Compound, Space group, System, Theory, Remark, Result
Ti₉C₂Ge₄, No. 165, "V_Ge⁰ defect, Ge-rich", ML-r2SCAN, -, E_f 3.2 eV
SiVSe3, R-3, -, ML-r2SCAN, -, effective hole mass 4 m₀
amorphous SiO2/HfO2 with an oxide layer of 75% B and 25% Pr, -, -, ML-r2SCAN, a learned potential made the glass; this method failed a lab check; the HfO2 is largely crystalline, ΔVT -0.33 V
LaPd₂In₂, No. 11, -, ML-r2SCAN, -, estimated band-gap energy 0.0 eV
amorphous Al84Pt8Hf8 oxide, -, -, ML-r2SCAN+rVV10, a learned potential made the glass, Young's modulus E 159 GPa
Sc4Te3Se3, P-42m, interstitial Sc, ML-r2SCAN with HSE06 band edges, further charges may be stable, (+1/0) CTL above the VBM 1.0 eV
Cu2S, P43212, "Cl on S's site, in the growth that favours it most", ML-r2SCAN with HSE06 band edges, further charges may be stable, midgap formation energy 1.2 eV
Rb₂CeAcTe₄, No. 10, "diffusion of interstitial Ac, ion charge: 3, path: the easiest", ML-HSE06 on a learned potential's paths, -, migration barrier 1.0 eV